Output of a DFT surrogate for materials that may not exist

We ran ML-r2SCAN+rVV10 on orthorhombic AuSmSrTeSe2 [Cmcm, No. 63] (remark: 4f levels left out) and found that its predicted volume deformation potential of the band gap a_V is -0.7 eV.
When rhombohedral SnLiF3 [R3m, No. 160] is calculated with ML-r2SCAN+rVV10, the predicted volume deformation potential of the band gap a_V is 2.0 eV.
We ran ML-r2SCAN+rVV10 on C12H14I6N2 [P-1] and found that its predicted volume deformation potential of the band gap a_V is 0.5 eV.
We ran ML-r2SCAN+U on orthorhombic MnSbO5 [Cmc21, No. 36] and found that its predicted volume deformation potential of the band gap a_V is -0.3 eV.
We ran ML-r2SCAN+rVV10 on Te4Sb2S9 [C2/c] and found that its predicted volume deformation potential of the band gap a_V is 2.1 eV.
We ran ML-r2SCAN+U on rhombohedral W2CoY2Ba2O12 [R-3m, No. 166] and found that its predicted volume deformation potential of the band gap a_V is 2.0 eV.
We ran ML-r2SCAN+U+rVV10 on triclinic Co2XeF10 [P-1, No. 2] and found that its predicted volume deformation potential of the band gap a_V is 0.5 eV.
We ran ML-r2SCAN+U on K3CrF6 [Fm-3m] and found that its predicted volume deformation potential of the band gap a_V is -1.4 eV.